At the ML-r²SCAN level, Ca<sub>6</sub>Al<sub>18</sub>Zn<sub>24</sub>CoO<sub>9</sub> (R3m) shows a shear modulus of 60 GPa. According to ML-r²SCAN, paired Ta-on-V and V-on-Ta antisites in Ta<sub>9</sub>VO<sub>25</sub> (I-4) (charge: 0) has an energy to exchange two nearby atoms of 1.36 eV. At the ML-r²SCAN level, the (21-31) face of Hf<sub>2</sub>NbHgB<sub>4</sub> (R-3m) shows a surface energy of 2.25 J/m2. At the ML-r2SCAN+rVV10 level, Mg2CdHgTe4 (P-1) (at 300 K) shows an isotopically pure lattice thermal conductivity of 1.14 W/(m K).